Surrogate-model predictions

| compound | theory | remark | work of separation W_sep [J m⁻²] |
|---|---|---|---|
| Pt₂Te₃(0001) on a V₃Ge(111) substrate | ML-predicted r2SCAN+rVV10 | - | 2.4 |
| P63/mmc PtSn(10-10) on Fm-3m Na2Se(111) | ML-predicted r2SCAN+rVV10 | this method failed a lab check: work of separation | 0.7 |
| Nb₂GaC(0001) on an IrO₂(110) substrate | ML-predicted r2SCAN+rVV10 | - | 5 |
| tetragonal MoO₂(101) on a NbRh₃(111) substrate | ML-predicted r2SCAN+rVV10 | - | 3.3 |
| Ti₂C(111) on a hexagonal MoTe₂(0001) substrate | ML-predicted r2SCAN+rVV10 | this method failed a lab check: work of separation | 2.2 |
| AgMg(110) in contact with TiO₂(101) (rutile type) | ML-predicted r2SCAN+rVV10 | this method failed a lab check: a work of adhesion's change between two substrates | 1.5 |
| Al3Sc(111) on BeAl2O4(101) (olivine structure) | ML-predicted r2SCAN+rVV10 | this method failed a lab check: a work of adhesion's change between two substrates | 1.4 |
| TaB(001) on a HgI₂(001) substrate | ML-predicted r2SCAN+rVV10 | this method failed a lab check: work of separation | 1.5 |
| Pnma ThSe2(001) on P-3m1 Sm2O2S(0001) | ML-predicted r2SCAN+rVV10 | - | 1 |
| P-3m1 PtSe2(0001) on Pm-3n W(111) | ML-predicted r2SCAN+rVV10 | - | 2.6 |
| ZrMo₂(111) on a K₂S(111) substrate | ML-predicted r2SCAN+rVV10 | this method failed a lab check: work of separation | 1.3 |
| YbIn(111) on a GdAlO₃(110) substrate | ML-predicted r2SCAN+rVV10 | this method failed a lab check: work of separation | 1.3 |
| R-3m YOF(01-12) on F-43m ZnS(111)A | ML-predicted r2SCAN+rVV10 | - | 0.9 |
| Pt₂Ge(10-11) on a VP(10-10) substrate | ML-predicted r2SCAN+rVV10 | - | 2.5 |
| LaZn(110) on a Lu(0001) substrate | ML-predicted r2SCAN+rVV10 | - | 2.3 |
| ScPd₃(110) on a TbMg(100) substrate | ML-predicted r2SCAN+rVV10 | - | 3.8 |